According to ML-DFT (r2SCAN), tetragonal SrRuZnGa2 intermetallic (#123) has a real part of the dielectric function at 633 nm of 14.
At the ML-DFT (r2SCAN) level, tetragonal CdAg8GeSe3S4 (#81) (at T = 300 K) shows a 50% thermal conductivity accumulation frequency of 22 1/cm.
At the ML-DFT (r2SCAN) level, monoclinic Ag2TeOS2 (#9) shows a predicted slope of Eg versus the natural logarithm of volume of 2.9 eV.
At the ML-DFT (r2SCAN) level, cubic HoHO (#216) shows a density-of-states mass md* for holes of 5 mₑ.
At the ML-hybrid DFT (HSE06) level, the point defect C_O in monoclinic Ag2AsO3F (#15) (remark: further charges may be stable) shows a (1+/0) defect level below the bottom of the conduction band of 1.1 eV.
At the ML-DFT (r2SCAN) level, tetragonal Zr2Pt2In intermetallic (#127) shows a C13 of 126 GPa.
At the ML-r2SCAN+rVV10 level, RbNa2BS3 (Pmmn) shows an E(VB) − E(VB−1) of 0.01 eV.
At the ML-DFT (r2SCAN) level, tetragonal MnSbTe7S2 (#141) shows a spin-wave bandwidth of 28 meV.